Calculated results with some random noise added

According to approximate HSE06, Al atom at an interstitial site with charge +1 in Si (Fd-3m) (diamond-cubic) has a migration enthalpy (at least along [1 0 -1]) of 1.25 eV.

According to approximate HSE06, the In_Zn-V_Zn pair in zinc-blende ZnSe has a pair binding energy at total charge 0 of 0.86 eV.

At the approximate HSE06 level, a nearest-neighbor pair of lithium in place of one zinc atom and a Cu_Zn substitution in wurtzite ZnO (P63mc) shows a ε(0/-1) above the valence band maximum of 0.51 eV.

At the approximate HSE06 level, a H atom at an interstitial site beside a H atom at an interstitial site in HfSiO4 (I41/amd) shows a binding energy (positive if they attract) (between neutral defects) of 4.75 eV.

According to approximate HSE06, Al substituting for In in bixbyite In2O3 (Ia-3) has an energy of the +1/0 transition above the valence band top of 0.84 eV.

According to approximate HSE06, interstitially diffusing As [-1] in AlN (P63mc) (wurtzite) has a migration enthalpy (in all three dimensions) of 1.49 eV.

At the approximate HSE06 level, the first-neighbour pair formed by one F atom in an interstitial position and one O atom in an interstitial position in zinc-blende SiGe (an ordered alloy) (remark: F_i can rearrange into a lower defect) shows a fixed-charge binding energy for F_i(-1) + O_i(0) → F_i–O_i(-1) of 0.37 eV.

According to approximate HSE06, a complex of Ti at a site normally held by Mo and a single F atom replacing S at nearest-neighbour separation in 2H-MoS2 has a pair binding energy (F_S(+1) + Ti_Mo(-1) → F_S–Ti_Mo(0)) of 1.47 eV.

At the approximate HSE06 level, gallium on the aluminum site paired with a zirconium atom occupying an aluminum site in alpha-Al2O3 (R-3c) (remark: some electrons of Ga_Al–Zr_Al(-2) may be the host's own) shows a location of ε(-1/-2) above the valence band edge of 8.4 eV.

According to approximate HSE06, the +2 state of Ge(i) in SiC (P63mc) (4H) has a migration barrier (within the (0 0 1) plane) of 2.39 eV.

At the approximate HSE06 level, the Si-on-Zr substitution and an interstitial F atom on neighbouring sites in monoclinic ZrO2 (remark: Si_Zr–F_i can rearrange into a lower defect; the host may rearrange around Si_Zr–F_i(+2); F_i(+1) can rearrange into a lower defect; F_i can rearrange into a lower defect) shows an energy lowering upon pairing, Si_Zr(+1) + F_i(+1) → Si_Zr–F_i(+2) of 0.3 eV.

According to approximate HSE06, C on P's site next to P on In's site in zinc-blende InP has a binding energy associated with C_P(-1) + P_In(0) → C_P–P_In(-1) of 0.05 eV.

At the approximate HSE06 level, the N-on-O substitution and the In-on-Hf substitution on neighbouring sites in monoclinic HfO2 shows a (+4/+3) level measured from the valence band maximum of 0.28 eV.

At the approximate r2SCAN level, the W_Ge-V_Ge pair in charge state -2 in rutile GeO2 shows an activation energy for migration (along [0 0 1]) of 4.87 eV.

At the approximate HSE06 level, an aluminum atom occupying a silicon site next to a vacancy on the oxygen site in Si2N2O (Cmc21) shows a binding energy (positive if they attract) (Al_Si(-1) + v_O(0) → Al_Si–v_O(-1)) of 0.45 eV.

According to approximate HSE06, P at a site normally held by Te with an extra H atom between lattice sites as its nearest neighbour in zinc-blende ZnTe has a binding energy (positive if they attract) (Fermi level at the valence band's top) of 1.46 eV.

At the approximate r2SCAN level, nickel hopping via vacancies in Mo (Im-3m) (bcc, on Mo's site, paired with a vacancy of Mo) shows a migration enthalpy (in all three dimensions) of 0.58 eV.

At the approximate HSE06 level, Sr substituting for La paired with Sr replacing a La atom in rhombohedral perovskite LaAlO3 (remark: the host may rearrange around Sr_La–Sr_La(+1)) shows an energy released by the reaction Sr_La(0) + Sr_La(+1) → Sr_La–Sr_La(+1) of 0.1 eV.

At the approximate HSE06 level, a Li atom occupying a Zn site next to Sn replacing a Ga atom in crystalline InGaZnO4, with Ga and Zn ordered in rows shows a complex binding energy with E_F at the conduction band's bottom of 0.37 eV.

According to approximate HSE06, diffusing In interstitials in the +3 charge state in rhombohedral LiTaO3 has a migration barrier (within the (0 0 1) plane) of 4.02 eV.

According to approximate r2SCAN, W on interstitial sites carrying total charge +2 in bulk hexagonal BN (unpaired electrons: 2) has a migration enthalpy (within the (0 0 1) plane) of 1.59 eV.

At the approximate HSE06 level, N on O's site next to Si on Y's site in cubic Y2O3 (Ia-3) shows a binding energy of the -2 complex of 0.77 eV.

According to approximate HSE06, S_O + V_O complex, q = +2 in hexagonal La2O3 has a migration barrier (within the (0 0 1) plane) of 1.01 eV.

At the approximate HSE06 level, a complex of O replacing a N atom and Sn in place of one Ga atom in wurtzite GaN shows a charge-neutral pair binding energy of 1.2 eV.

According to approximate HSE06, a complex of N replacing an O atom and a vacancy on the O site in alpha-quartz SiO2 (P3221) (remark: N_O–v_O(+2) has rearranged away from the named sites; N_O–v_O(+1) has rearranged away from the named sites) has a (+2/+1) level measured from the valence band maximum of 0.03 eV.

At the approximate HSE06 level, interstitial H beside N substituting for O in bixbyite Sc2O3 (remark: N_O–H_i(+5) may not be converged) shows a pair binding energy at total charge +5 of -0.53 eV.

According to approximate HSE06, N substituting for O next to Na substituting for Sn in alpha-SnO has a binding energy in the neutral charge state of -0.47 eV.

According to approximate HSE06, Mo substituting for W next to N at a S site in 2H-WS2 (P63/mmc) has a ε(0/-1) − E_V of 0.08 eV.

At the approximate r2SCAN level, the Zr_Rh-V_Rh pair in fcc Rh shows an energy barrier for diffusion (excluding formation) (in all three dimensions) of 1.85 eV.

At the approximate HSE06 level, a complex of In substituting for Ga and Mg on the Ga site in β-Ga2O3 (C2/m) shows an association energy for In_Ga(0) + Mg_Ga(0) → In_Ga–Mg_Ga(0) of -0.02 eV.

According to approximate HSE06, the nearest-neighbour configuration of Sn at a site normally held by Ga and the Mg-on-Ga substitution in zinc-blende GaAs has a binding energy (positive if they attract) (Fermi level at mid-gap) of 0.34 eV.

According to approximate HSE06, oxygen replacing a carbon atom beside aluminum in place of one carbon atom in C (Fd-3m) has a binding energy for Al_C(-1) + O_C(0) → Al_C–O_C(-1) of 4.04 eV.